crystal & symmetry & system & functional & remark & result \\
\hline
LiGaP₂Se₆ & P-31c, trigonal & gallium vacancy (V(Ga)) & ML-r2SCAN+rVV10 with HSE06 band edges & further charges may be stable & (0/-) acceptor level above the valence band 0.59 eV \\
Cl-doped Ag at 600 K & - & - & ML-r²SCAN & - & free energy of solute segregation to grain boundaries -0.49 eV \\
(10-11) hexagonal CsHoS$_2$ surface & P6$_3$/mmc & - & ML-r2SCAN+rVV10 & 4f levels left out & ionisation energy 4.09 eV \\
cubic Nb$_2$Rh & Fd-3m & niobium diffusion via vacancies, path: the easiest & ML-r2SCAN on a learned potential's paths & - & migration barrier 0.66 eV \\
crystalline PdC on ZrO$_2$ & - & - & ML-r²SCAN & a learned potential made the glass; this method failed a lab check & metal gate effective work function 4.30 eV \\
(12-2) triclinic Cd$_4$Ga$_5$KS$_{12}$ surface & P1 & - & ML-r2SCAN+rVV10 & - & surface energy 0.61 J/m2 \\
triclinic CrO$_6$Sc$_2$Zn & P-1 & - & ML-r2SCAN+U & - & hole effective mass 5.2 mₑ \\
tetragonal Al$_2$CV & I-4m2 & - & ML-r²SCAN & - & formation energy per atom -0.28 eV/atom \\
Ru3Sb on amorphous HfO2 & - & - & ML-r²SCAN & a learned potential made the glass; this method failed a lab check & metal gate effective work function 4.50 eV \\
In$_{0.1875}$Al$_{0.8125}$As/InP interface, (110) orientation, at the in-plane lattice constant of Ge & - & - & ML-HSE06+SOC & this method failed a lab check & conduction band offset E$_c$(second layer) − E$_c$(first layer) -0.26 eV \\
orthorhombic FeSe$_3$Sr & Pnma & Sr_Fe–Fe_Sr double antisite, charge: 0 & ML-r2SCAN+U & - & formation energy of a close antisite pair 2.27 eV \\
trigonal Ni$_8$Ti & P-31m & - & ML-GGA-PBEsol & - & intrinsic resistivity at 300 K 12.7 μΩ·cm \\